# Surrogate-model predictions for known or invented materials

Calculations on Ga41Zr12B47 glass with ML-DFT (r2SCAN) (remark: a learned potential made the glass) yield an energy of formation from the elements of -0.07 eV/atom. With ML-r2SCAN+rVV10, we obtain for amorphous Zr64Al28Ge8 oxide (remark: a learned potential made the glass) an energy of formation from the elements of -3.39 eV/atom. Calculations on (BaO)0.36(ZrO2)0.36(SiO2)0.28 glass with ML-r2SCAN+rVV10 (remark: a learned potential made the glass) yield an energy of formation from the elements of -3.39 eV/atom. With ML-r2SCAN+rVV10, we obtain for Ge37As12Te51 glass (remark: a learned potential made the glass) an energy of formation from the elements of 0.07 eV/atom. Calculations on Nb56Fe12Ga4B28 glass with ML-DFT (r2SCAN) (remark: a learned potential made the glass) yield an energy of formation from the elements of -0.16 eV/atom. Calculations on (Ta2O5)0.336(GeO2)0.384(TiO2)0.247(Nb2O5)0.034 glass with ML-r2SCAN+rVV10 (remark: a learned potential made the glass) yield an energy of formation from the elements of -2.72 eV/atom. With ML-r2SCAN+rVV10, we obtain for (In2O3)0.418(SiO2)0.383(GeO2)0.199 glass (remark: a learned potential made the glass) an energy of formation from the elements of -2.11 eV/atom. Calculations on As36P5Te59 glass with ML-r2SCAN+rVV10 (remark: a learned potential made the glass) yield an energy of formation from the elements of 0.13 eV/atom. Calculations on La16Ge84 glass with ML-DFT (r2SCAN) (remark: a learned potential made the glass) yield an energy of formation from the elements of -0.10 eV/atom. Calculations on Zn29Al26Se45 glass with ML-r2SCAN+rVV10 (remark: a learned potential made the glass) yield an energy of formation from the elements of -0.87 eV/atom. With ML-r2SCAN+rVV10, we obtain for Ge59H23Si18 glass (1.798 g/cm3) (remark: a learned potential made the glass) an energy of formation from the elements of 0.23 eV/atom. With ML-r2SCAN+rVV10, we obtain for (HfO2)0.759(Ta2O5)0.149(SiO2)0.092 glass (remark: a learned potential made the glass) an energy of formation from the elements of -3.47 eV/atom. Calculations on Si18C53O9H20 glass (2.606 g/cm3) with ML-r2SCAN+rVV10 (remark: a learned potential made the glass) yield an energy of formation from the elements of -0.09 eV/atom. With ML-r2SCAN+rVV10, we obtain for amorphous Si46C54 at 2.411 g/cm³ (remark: a learned potential made the glass) an energy of formation from the elements of 0.36 eV/atom. With ML-DFT (r2SCAN), we obtain for Co52Ta16B32 glass (remark: a learned potential made the glass) an energy of formation from the elements of -0.12 eV/atom. With ML-r2SCAN+rVV10, we obtain for (ZnO)0.561(Ga2O3)0.252(In2O3)0.158(Al2O3)0.029 glass (remark: a learned potential made the glass) an energy of formation from the elements of -1.84 eV/atom. With ML-r2SCAN+rVV10, we obtain for P4Te30Se66 glass (remark: a learned potential made the glass) an energy of formation from the elements of 0.10 eV/atom. With ML-r2SCAN+rVV10, we obtain for (SiO2)0.919(Y2O3)0.081 glass (remark: a learned potential made the glass) an energy of formation from the elements of -3.08 eV/atom. Calculations on amorphous Si51B22Al20Ti7 oxynitride with 20% N with ML-r2SCAN+rVV10 (remark: a learned potential made the glass) yield an energy of formation from the elements of -2.51 eV/atom. With ML-r2SCAN+rVV10, we obtain for amorphous Ca50B23Si21Al6 oxide (remark: a learned potential made the glass) an energy of formation from the elements of -3.12 eV/atom. With ML-r2SCAN+rVV10, we obtain for Te84S16 glass (remark: a learned potential made the glass) an energy of formation from the elements of 0.13 eV/atom. With ML-r2SCAN+rVV10, we obtain for (ZrO2)0.4(HfO2)0.35(TiO2)0.25 glass (remark: a learned potential made the glass) an energy of formation from the elements of -3.60 eV/atom. With ML-DFT (r2SCAN), we obtain for Fe66Ti25B9 glass (remark: a learned potential made the glass) an energy of formation from the elements of -0.01 eV/atom. Calculations on (Ta2O5)0.4(SiO2)0.4(Lu2O3)0.12(Al2O3)0.08 glass with ML-r2SCAN+rVV10 (remark: a learned potential made the glass) yield an energy of formation from the elements of -3.12 eV/atom. Calculations on Fe44W32Al6B18 glass with ML-DFT (r2SCAN) (remark: a learned potential made the glass) yield an energy of formation from the elements of 0.14 eV/atom. Calculations on amorphous Hf76Nb18Al6 oxide with ML-r2SCAN+rVV10 (remark: a learned potential made the glass) yield an energy of formation from the elements of -3.53 eV/atom. Calculations on Ni56Al44 glass (2.551 g/cm3) with ML-r2SCAN+rVV10 (remark: a learned potential made the glass) yield an energy of formation from the elements of -0.26 eV/atom. With ML-DFT (r2SCAN), we obtain for Ba58Si42 glass (remark: a learned potential made the glass) an energy of formation from the elements of -0.40 eV/atom. Calculations on amorphous Zn60Sn23W11In6 oxide with ML-r2SCAN+rVV10 (remark: a learned potential made the glass) yield an energy of formation from the elements of -1.75 eV/atom. With ML-r2SCAN+rVV10, we obtain for Al55H45 glass (2.090 g/cm3) (remark: a learned potential made the glass) an energy of formation from the elements of -0.02 eV/atom. With ML-r2SCAN+rVV10, we obtain for (In2O3)0.626(MgO)0.276(ZnO)0.098 glass (remark: a learned potential made the glass) an energy of formation from the elements of -1.92 eV/atom. With ML-r2SCAN+rVV10, we obtain for B46H30N24 glass (2.209 g/cm3) (remark: a learned potential made the glass) an energy of formation from the elements of -0.38 eV/atom.